ML-r2SCAN predicts that CsS2 (space group I-42d) has a r2SCAN gap without SOC of 2.24 eV. ML-r2SCAN+U predicts that Mn3V(PN4)4 (space group Pm) has an energy separation to the next valence band of the same spin of 0.204 eV. ML-r2SCAN predicts that La10Sn3BiSb14 (space group P-3m1) has a DOS at E_F with SOC of 0.254 per eV per atom. ML-r2SCAN+U predicts that Li3V2Fe2CoO11 (space group C2/m) has a predicted derivative of the band gap with respect to ln V of 0.47 eV. ML-r2SCAN+rVV10 predicts that a CuAu3(111) [Pm-3m]/TiAlN2(001) [P4/mmm] [rock salt (100)] junction has a ΔΦ (CuAu3 relative to TiAlN2) of 3.38 eV. ML-r2SCAN gives Y3ScAl2Co6 (space group P2_1/c) a site magnetic moment (max.) of 1.57 μB. ML-r2SCAN gives V3IrC4 (space group Immm) a mean interband ε″ (800–2500 nm) of 38.8. ML-r2SCAN gives Cs2LaNa5Sn2 (space group Cmcm) a Fermi-level density of states of 0.312 per eV per atom.